Machine-learning estimates, not calculations

1. Pm3̄m VRh₃(111)/Pm3̄m NdCd(110) interface: ML-estimated r2SCAN+rVV10 ideal work of separation (W_sep) 3.4 J m⁻²
2. P6/mmm ZrB₂(101̄1)/P2₁/c Ag₂SiS₃(001) interface: ML-estimated r2SCAN+rVV10 (remark: this method failed a lab check: work of separation) ideal work of separation (W_sep) 1.6 J m⁻²
3. I4₁/amd WB(001)/P4/nmm PrOI(001) interface: ML-estimated r2SCAN+rVV10 (remark: this method failed a lab check: work of separation) ideal work of separation (W_sep) 0.3 J m⁻²
4. F-43m ScNiSb(110) on R-3 Ba2BiSbO6(11-20): ML-estimated r2SCAN+rVV10 ideal work of separation (W_sep) 2 J m⁻²
5. I4/mmm ZrH2(112) on I41/amd Zr9S2(001): ML-estimated r2SCAN+rVV10 ideal work of separation (W_sep) 2.8 J m⁻²
6. Cmcm ZrSi₂(010)/P6₃/mmc Zr(0001) interface: ML-estimated r2SCAN+rVV10 ideal work of separation (W_sep) 4.5 J m⁻²
7. P42/mnm IrO2(100) on P63mc ZnO(11-20): ML-estimated r2SCAN+rVV10 (remark: this method failed a lab check: work of separation) ideal work of separation (W_sep) 1.9 J m⁻²
8. I4/mcm CuAl₂(110)/Pm3̄m VIr₃(111) interface: ML-estimated r2SCAN+rVV10 ideal work of separation (W_sep) 4.7 J m⁻²
9. P6₃mc CdSe(112̄0)/P2₁/c BaO₂H₂(001) interface: ML-estimated r2SCAN+rVV10 ideal work of separation (W_sep) 0.7 J m⁻²
10. Imm2 Cu2GeTe3(010) on Fm-3m Cs2SnCl6(110): ML-estimated r2SCAN+rVV10 (remark: this method failed a lab check: work of separation) ideal work of separation (W_sep) 0.2 J m⁻²
11. P6/mmm YCu₅(101̄0)/Cmmm Nb₅B₆(010) interface: ML-estimated r2SCAN+rVV10 ideal work of separation (W_sep) 3.8 J m⁻²
12. Fm3̄m CdO(100)/P2₁3 RuSi(100) interface: ML-estimated r2SCAN+rVV10 ideal work of separation (W_sep) 2.2 J m⁻²